Machine-learning estimates for real and hypothetical materials

With ML-r²SCAN, we obtain for HfTi2Zn3 (space group P4/mmm) a C$_{33}$ of 156 GPa. With ML-r²SCAN, we obtain for Sr$_{2}$CaZn$_{2}$Ir$_{4}$ (space group P6$_{3}$/mmc) a C$_{33}$ of 162 GPa. With ML-r²SCAN, we obtain for ZnPtSn$_{2}$ (space group Cmcm) a C$_{33}$ of 139 GPa. Calculations on La$_{4}$Ni$_{3}$Pt (space group Pmm2) with ML-r²SCAN yield a C$_{33}$ of 78 GPa.